Output of a DFT surrogate for materials that may not exist (not calculations):

ML-r²SCAN+rVV10 run on orthorhombic La3AsO2 [No. 71] finished: ρλ = 16.3 ×10⁻¹⁶ Ω m²
ML-r2SCAN run on hexagonal Mg2Al2ZnCoGe2 [No. 194] finished: ρλ = 24.5 ×10⁻¹⁶ Ω m²
ML-r2SCAN run on tetragonal Pt3Cu12Au [No. 123] finished: ρλ = 10.9 ×10⁻¹⁶ Ω m²
ML-r2SCAN run on Ho2Ni4RhGe3 [P-4m2] finished: ρλ = 11.7 ×10⁻¹⁶ Ω m²
ML-r2SCAN run on tetragonal AcMg2Cd4 [No. 139] finished: ρλ = 18.1 ×10⁻¹⁶ Ω m²
ML-r2SCAN run on CsLaAu2Bi2 [P63/mmc] finished: ρλ = 168 ×10⁻¹⁶ Ω m²
ML-r2SCAN run on orthorhombic Ti6MoIr5 [No. 65] finished: ρλ = 11.3 ×10⁻¹⁶ Ω m²
ML-r2SCAN run on orthorhombic Sc2Ni4Zn3 [No. 64] finished: ρλ = 18.7 ×10⁻¹⁶ Ω m²
ML-r2SCAN run on orthorhombic Y2Fe9Sn [No. 65] finished: ρλ = 17.6 ×10⁻¹⁶ Ω m²
ML-r2SCAN run on orthorhombic Ti3Ga2Al [No. 65] finished: ρλ = 11.6 ×10⁻¹⁶ Ω m²
ML-r2SCAN run on tetragonal CaTa2Ni4 [No. 123] finished: ρλ = 16.9 ×10⁻¹⁶ Ω m²
ML-r2SCAN run on tetragonal CaTa2Ga2 [No. 127] finished: ρλ = 21.3 ×10⁻¹⁶ Ω m²
ML-r2SCAN run on trigonal Mg2ZnAl3 [No. 156] finished: ρλ = 11.2 ×10⁻¹⁶ Ω m²
ML-r²SCAN+rVV10 run on orthorhombic NbFe2GeSe [No. 62] finished: ρλ = 34.1 ×10⁻¹⁶ Ω m²
ML-r2SCAN run on monoclinic Cu2IrS3 [No. 9] finished: ρλ = 32.3 ×10⁻¹⁶ Ω m²
ML-r2SCAN run on orthorhombic Sr4CuGe6Ir [No. 69] finished: ρλ = 32.8 ×10⁻¹⁶ Ω m²
ML-r2SCAN run on tetragonal Ba2Si4GaTb3 [No. 115] finished: ρλ = 38.7 ×10⁻¹⁶ Ω m²
ML-r2SCAN run on HfFeIn5 [P4/mmm] finished: ρλ = 22.8 ×10⁻¹⁶ Ω m²
ML-r2SCAN run on monoclinic NiPd5 [No. 12] finished: ρλ = 8.7 ×10⁻¹⁶ Ω m²
ML-r2SCAN run on orthorhombic SrPtZn2Cr [No. 44] finished: ρλ = 21.6 ×10⁻¹⁶ Ω m²
ML-r2SCAN run on cubic HfCoNi4 [No. 216] finished: ρλ = 16.2 ×10⁻¹⁶ Ω m²
ML-r2SCAN run on rhombohedral Sc2MgAl4Ga [No. 166] finished: ρλ = 15.6 ×10⁻¹⁶ Ω m²
ML-r2SCAN run on tetragonal Cu9Zn2Ti [No. 123] finished: ρλ = 12.5 ×10⁻¹⁶ Ω m²
ML-r2SCAN run on tetragonal Na2CoAu [No. 123] finished: ρλ = 35.3 ×10⁻¹⁶ Ω m²